These calculated values have been blurred a little, so none is exact

At the approximate DFT-HSE06 level, F on O's site next to interstitial O in HfZrO4 (Pc) (an ordered alloy) (remark: the host may rearrange around F_O–O_i(+2); the host may rearrange around F_O–O_i(+1)) shows an E(2+/1+) - E_VBM of 0.6 eV.

According to approximate DFT-HSE06, interstitial H next to interstitial O in monoclinic ZrO2 (P21/c) has an E(2+/1+) - E_VBM of 0.73 eV.